Estimated by a model fitted to DFT

According to ML-predicted r²SCAN+rVV10, TiRe (110) on top of Mo (110) has a W_sep of 6.8 J m⁻².

According to ML-predicted r²SCAN+rVV10, Mo₂GaC (101̄0) on top of FeRh (110) has a W_sep of 3 J m⁻².

At the ML-predicted r²SCAN+rVV10 level, FeCo (110) on top of LaNbO₄ (221̄) (remark: this method failed a lab check: work of separation) shows a W_sep of 1.3 J m⁻².

At the ML-predicted r²SCAN+rVV10 level, Pm-3m CsPbCl3(100) on Fm-3m SrO(100) shows a W_sep of 0.6 J m⁻².

At the ML-predicted r²SCAN+rVV10 level, bcc W (110) on top of MgAg (111) shows a W_sep of 3.1 J m⁻².

At the ML-predicted r²SCAN+rVV10 level, Ag₃Sn (001) on top of Pt (110) shows a W_sep of 3.3 J m⁻².

According to ML-predicted r²SCAN+rVV10, Ta₂Si (101) on top of NbIr₃ (100) has a W_sep of 5.4 J m⁻².

According to ML-predicted r²SCAN+rVV10, TaAs (001) on top of LaCuO₂ (112̄0) (remark: this method failed a lab check: work of separation) has a W_sep of 1.6 J m⁻².

According to ML-predicted r²SCAN+rVV10, NiB (111) on top of Zn₂V₂O₇ (110) (remark: this method failed a lab check: work of separation) has a W_sep of 1.2 J m⁻².

At the ML-predicted r²SCAN+rVV10 level, Mo₂C (101) on top of Zr₃AlN (001) shows a W_sep of 4.1 J m⁻².

According to ML-predicted r²SCAN+rVV10, Ti₆Ge₅ (011) on top of Pd₂Si (101̄0) has a W_sep of 3.5 J m⁻².

According to ML-predicted r²SCAN+rVV10, Be (0001)/C49-type HfSi₂ (101) (remark: this method has passed no lab check, and failed one on pairs that react) has a W_sep of 2.2 J m⁻².

At the ML-predicted r²SCAN+rVV10 level, SrSn (010) on top of Pr₂O₂S (0001) (remark: this method failed a lab check: work of separation) shows a W_sep of 0.6 J m⁻².

At the ML-predicted r²SCAN+rVV10 level, NdZn (100) on top of Nb₂AlC (0001) shows a W_sep of 3.5 J m⁻².

According to ML-predicted r²SCAN+rVV10, CuS₂ (110) on top of SrTiO₃ (110) (remark: this method failed a lab check: work of separation) has a W_sep of 1 J m⁻².

At the ML-predicted r²SCAN+rVV10 level, ThTe (110) on top of Au (111) shows a W_sep of 2.2 J m⁻².